The ML-estimated volume per atom of EuB2IO4 is on the order of 15.5 Å³ per atom.